Crystal, Method, Mass per unit volume [g/cc]
amorphous Si66Y22Ta12 oxynitride with 12% N, an ML model of a learned potential, 3.70
amorphous Si21.1Mg18.5Y3.4O38.7N18.2, an ML model of a learned potential, 3.05
amorphous La13.8Si13.1Y10.5O62.6, an ML model of a learned potential, 4.84
amorphous Sr26.8Y18.6O54.6, an ML model of a learned potential, 4.43
amorphous Si15Y13.1Mg7.3La3.1O61.5, an ML model of a learned potential, 3.97
"amorphous silicon-arsenic-tellurium-selenium (22 at.% Si, 17 at.% As, 51 at.% Te and 10 at.% Se)", an ML model of a learned potential, 4.42
amorphous Mg14.2Si11.1Y7.3Ta5.7O61.7, an ML model of a learned potential, 4.35
amorphous Si21.4La10.4Al3.9O64.3, an ML model of a learned potential, 3.58
amorphous Ti52Si37Al11 oxide, an ML model of a learned potential, 3.13
amorphous Ta13.5Si12.2Mg8.1O66.2, an ML model of a learned potential, 4.77
"amorphous silicon-selenium-sulfur (30 at.% Si, 41 at.% Se and 29 at.% S)", an ML model of a learned potential, 2.49
amorphous Si17.9Al13.5La5.1O63.6, an ML model of a learned potential, 3.06
amorphous Si21.1Al10.5Ti3.5O64.9, an ML model of a learned potential, 2.39
amorphous Ga35.8Ti3.5O60.7, an ML model of a learned potential, 4.29
amorphous Ti54Si30Sr16 oxynitride with 14% N, an ML model of a learned potential, 3.79
"amorphous germanium-arsenic-tellurium (12 at.% Ge, 34 at.% As and 54 at.% Te)", an ML model of a learned potential, 5.22
amorphous Mg18.6Al9.3Sc7.6Ge6.8O57.6, an ML model of a learned potential, 3.32
amorphous Si23Sr13.1Ti3.6O48.2N12.1, an ML model of a learned potential, 3.33
amorphous As84Al16 oxide, an ML model of a learned potential, 3.37
amorphous Si30Y5.6La1.9O45N17.5, an ML model of a learned potential, 3.20
"amorphous gallium-germanium-tellurium-selenium (22 at.% Ga, 14 at.% Ge, 8 at.% Te and 56 at.% Se)", an ML model of a learned potential, 4.53
"amorphous germanium-antimony-sulfur (16 at.% Ge, 20 at.% Sb and 64 at.% S)", an ML model of a learned potential, 3.24
amorphous Si19.8Sc16.2O64, an ML model of a learned potential, 2.86
amorphous Al50Ge40Sc10 oxynitride with 20% N, an ML model of a learned potential, 3.52